Task: estimate the ML-DFT (r2SCAN) result for amorphous Mg58Si33Y9 oxide (remark: a learned potential made the glass).
Answer: static relative permittivity 9.1

Task: estimate the ML-DFT (r2SCAN) result for amorphous Nb58Sr24Ba18 oxide (remark: a learned potential made the glass).
Answer: static relative permittivity 16.1

Task: estimate the ML-DFT (r2SCAN) result for amorphous Al80Mo20 oxynitride with 5% N (remark: a learned potential made the glass).
Answer: static relative permittivity 10.4

Task: estimate the ML-DFT (r2SCAN) result for a-Ti0.49Mg0.41W0.1O1.69 (remark: a learned potential made the glass).
Answer: static relative permittivity 19.6

Task: estimate the ML-DFT (r2SCAN) result for amorphous Te84Zn10Ti6 oxide (remark: a learned potential made the glass).
Answer: static relative permittivity 22.3

Q: What does ML-DFT (r2SCAN) give for a-La0.7H0.3 (2.074 g/cc) (remark: a learned potential made the glass)?
A: The static relative permittivity is 17.0.

Task: estimate the ML-DFT (r2SCAN) result for a-Si0.53Ba0.38B0.09O1.575 (remark: a learned potential made the glass).
Answer: static relative permittivity 8.9

Task: estimate the ML-DFT (r2SCAN) result for a-Ti0.69Ta0.24Nb0.07O2.155 (remark: a learned potential made the glass).
Answer: static relative permittivity 27.3

Task: estimate the ML-DFT (r2SCAN) result for a-HfAlLaOxNy (Hf:Al:La = 84:9:7, O:N = 66:34) (remark: a learned potential made the glass).
Answer: static relative permittivity 22.4

Q: What does ML-DFT (r2SCAN) give for amorphous Si96Al4 oxynitride with 25% N (remark: a learned potential made the glass)?
A: The static relative permittivity is 4.98.

Task: estimate the ML-DFT (r2SCAN) result for a-In0.43Te0.36Hf0.21O1.785 (remark: a learned potential made the glass).
Answer: static relative permittivity 16.9

Q: What does ML-DFT (r2SCAN) give for a-Ta0.82Al0.18O2.32 (remark: a learned potential made the glass)?
A: The static relative permittivity is 15.7.

Task: estimate the ML-DFT (r2SCAN) result for a-In0.54Ta0.33Si0.13O1.895 (remark: a learned potential made the glass).
Answer: static relative permittivity 15.3

Task: estimate the ML-DFT (r2SCAN) result for a-S0.8Se0.2 (remark: a learned potential made the glass).
Answer: static relative permittivity 5.12

Task: estimate the ML-DFT (r2SCAN) result for a-Ta0.76Sn0.15Hf0.09O2.38 (remark: a learned potential made the glass).
Answer: static relative permittivity 17.7

Q: What does ML-DFT (r2SCAN) give for a-Ti0.37Nb0.34Hf0.29O2.17 (remark: a learned potential made the glass)?
A: The static relative permittivity is 23.6.